Estimates, from a fitted model

# ML-estimated bandgap [eV]; ML-estimated Debye θ [K]; ML-estimated volume modulus [GPa]; ML-estimated total thermal conductivity [W/(m K)]
GeSe0.13S0.87 | 1.51 270 37 1.39
BaNd2Se4 | 2.16 220 54 1.19
TmAgSe2 | 1.78 200 57 0.91
Cs7Bi5O2 | 0.54 100 15 0.54
Zn0.9Cu0.1S | 2.84 330 76 5.5
CaFeTe2O6 | 2.82 310 48 1.62
EuHgGeSe3.4S0.6 (Ama2) | 2.06 180 38 0.68
NbZn2BiO6 | 2.77 350 100 1.48